Estimates for ideal, clean interfaces

Compound & Theory & Remark & Work of interfacial separation [J/m²] \\
\hline
terbium(0001) grown on beryllium selenide (111)A & ML-estimated r2SCAN+rVV10 & this method failed a lab check: work of separation & 2.06 \\
calcium selenide (100) grown on Ba3P4(110) & ML-estimated r2SCAN+rVV10 & - & 0.52 \\